Q: What does ML-DFT (r2SCAN) give for amorphous As–Sb–Se (12 at.% As, 16 at.% Sb and 72 at.% Se) (remark: a learned potential made the glass)?
A: The DC dielectric constant is 16.

Task: estimate the ML-DFT (r2SCAN) result for amorphous silicon aluminum tantalum yttrium oxide (Al/(Si+Al+Ta+Y) = 0.24, Ta/(Si+Al+Ta+Y) = 0.2, Y/(Si+Al+Ta+Y) = 0.05) (remark: a learned potential made the glass).
Answer: DC dielectric constant 6.8

Task: estimate the ML-DFT (r2SCAN) result for amorphous Ti–Si–B–H (14 at.% Ti, 13 at.% Si, 64 at.% B and 9 at.% H, ρ = 2.239 g/cm³) (remark: a learned potential made the glass).
Answer: DC dielectric constant 18

Q: What does ML-DFT (r2SCAN) give for amorphous Zn83Ga9Ni8 oxide (remark: a learned potential made the glass)?
A: The DC dielectric constant is 12.

Task: estimate the ML-DFT (r2SCAN) result for amorphous titanium lead niobium oxide (Pb/(Ti+Pb+Nb) = 0.22, Nb/(Ti+Pb+Nb) = 0.13) (remark: a learned potential made the glass).
Answer: DC dielectric constant 30

Task: estimate the ML-DFT (r2SCAN) result for amorphous Pb–H (79 at.% Pb and 21 at.% H, ρ = 2.124 g/cm³) (remark: a learned potential made the glass).
Answer: DC dielectric constant 23

Task: estimate the ML-DFT (r2SCAN) result for amorphous silicon zinc zirconium oxide (Zn/(Si+Zn+Zr) = 0.25, Zr/(Si+Zn+Zr) = 0.09) (remark: a learned potential made the glass).
Answer: DC dielectric constant 6.3

Task: estimate the ML-DFT (r2SCAN) result for amorphous HfZrAlSiON (23.3 at.% Hf, 7 at.% Zr, 7 at.% Al, 1.6 at.% Si, 34.8 at.% O and 26.3 at.% N) (remark: a learned potential made the glass).
Answer: DC dielectric constant 22

Task: estimate the ML-DFT (r2SCAN) result for amorphous WON (27.9 at.% W, 49 at.% O and 23.1 at.% N) (remark: a learned potential made the glass).
Answer: DC dielectric constant 16

Task: estimate the ML-DFT (r2SCAN) result for amorphous hafnium indium gallium oxide (In/(Hf+In+Ga) = 0.4, Ga/(Hf+In+Ga) = 0.04) (remark: a learned potential made the glass).
Answer: DC dielectric constant 18

Task: estimate the ML-DFT (r2SCAN) result for amorphous germanium aluminum zinc oxide (Al/(Ge+Al+Zn) = 0.09, Zn/(Ge+Al+Zn) = 0.06) (remark: a learned potential made the glass).
Answer: DC dielectric constant 6.3

Task: estimate the ML-DFT (r2SCAN) result for amorphous HfLuAlON (34.8 at.% Hf, 3.1 at.% Lu, 1.2 at.% Al, 30.4 at.% O and 30.4 at.% N) (remark: a learned potential made the glass).
Answer: DC dielectric constant 24